ML estimates for materials that may not exist

Q: What does ML-r2SCAN meta-GGA give for ErNiGa2 (space group Cmcm)?
A: The plasma frequency is 4.22 eV.

Q: What does ML-r2SCAN with HSE06's shift give for a-Si–Bi–O–N (35.6 at.% Si, 1.9 at.% Bi, 39.4 at.% O and 23.1 at.% N) (remark: a learned potential made the glass; this method failed a lab check)?
A: The predicted Tauc bandgap E_g is 4.46 eV.

Task: estimate the ML-r2SCAN+rVV10 result for Sr9Ca3Si4N2F2 (space group P21/c).
Answer: hole effective mass m_h* 0.55 m_0

Q: What does ML-r2SCAN+U+rVV10 and HSE06 give for BaLaFe3O7 (space group Cmm2)?
A: The clamped-ion dielectric permittivity ε(∞) is 4.13.

Task: estimate the ML model of a dielectric-dependent hybrid + spin-orbit coupling result for the β-Al0.25In0.25Ga1.5O3–β-AlGaO3 heterointerface, strained to β-Al1.25In0.25Ga0.5O3 (−201) (remark: this method failed a lab check).
Answer: conduction band offset (β-AlGaO3 relative to β-Al0.25In0.25Ga1.5O3) 0.76 eV

Q: What does ML-r2SCAN meta-GGA give for the (001) ZrZn2Cr2Co5 surface (space group C2/m)?
A: The vacuum work function is 4.33 eV.

Q: What does ML-r2SCAN meta-GGA give for the (100) Bi5Sn2Te2 surface (space group Cmce)?
A: The vacuum work function is 4.22 eV.

Task: estimate the ML-HSE06 hybrid DFT result for a-SiAsTeSe (atomic ratio Si:As:Te:Se = 5:59:9:27) (remark: a learned potential made the glass).
Answer: predicted band gap excluding tail states 1.82 eV

Q: What does ML-r2SCAN+U give for KMg8Mn12TlI30 (space group P1)?
A: The predicted band gap E_g is 2.67 eV.

Q: What does ML-r2SCAN+U give for NaRbPuBr6 (space group P-31c)?
A: The predicted band gap E_g is 1.31 eV.

Q: What does ML-r2SCAN+rVV10 give for a fcc Pt(100)/tetragonal Cu2ZnSnSe4(001) junction (remark: this method failed a lab check)?
A: The work of separation (WoS) is 2.42 J m⁻².

Q: What does ML-HSE06 hybrid DFT give for a-Si18.7Y15.8Sr2.2O63.3 (remark: a learned potential made the glass)?
A: The predicted E_gap (incl. tail states) is 5.66 eV.

Q: What does ML-r2SCAN meta-GGA give for AlTi3N5 (space group C2/m) (remark: without LO-TO splitting)?
A: The highest-frequency Γ mode without LO–TO splitting is 799 cm-1.

Q: What does ML-r2SCAN with HSE06 band edges give for Si on Al's site in AgAl3As2Se2 (space group P-4m2) (remark: further charges may be stable)?
A: The (+/0) charge transition level above the VBM is 1.85 eV.

Q: What does ML-r2SCAN+rVV10 give for a-ZrInTe (atomic ratio Zr:In:Te = 54:25:21) (remark: a learned potential made the glass)?
A: The mass density is 6.81 g/cm³.

Q: What does ML-DD-r2SCANH give for KCuAsO4 (space group P41212)?
A: The predicted band gap E_g is 5.22 eV.

Q: What does ML-r2SCAN meta-GGA give for ThSe4O10 (space group P-421m)?
A: The formation energy is -1.46 eV per atom.

Q: What does ML-r2SCAN+rVV10 give for bilayer TiOI (remark: this method failed a lab check)?
A: The reversible work of separation per unit interface area is 0.254 J m⁻².

Task: estimate the ML-r2SCAN+U result for Tl3NiPt3O8 (space group P1).
Answer: electron effective mass m* 1.20 m_0

Task: estimate the ML-HSE06 hybrid DFT result for Cd3(BO3)(PO4) (space group Pna21).
Answer: predicted band gap E_g 3.83 eV

Task: estimate the ML-r2SCAN meta-GGA result for Sc3Co (space group Cmcm).
Answer: formation energy -0.09 eV per atom

Task: estimate the ML model of the study of a defect (r2SCAN, against HSE06's band edges) result for Sr on Ag's site in LiCaAlAgGe2As5 (space group I-4) (remark: further charges may be stable).
Answer: ΔH_f of the defect at E_F = E_VBM + E_g/2 in its most favorable growth limit 2.10 eV

Task: estimate the ML-HSE06 hybrid DFT result for the (10-1) AgCoVO4 surface (space group C2) (from the bulk band edges).
Answer: IP 7.12 eV

Q: What does ML-r2SCAN+rVV10 with HSE06 band edges give for monoclinic As2Te3(001)/cubic Ge(110), fit 2?
A: The valence band offset (As2Te3 relative to Ge) is -0.38 eV.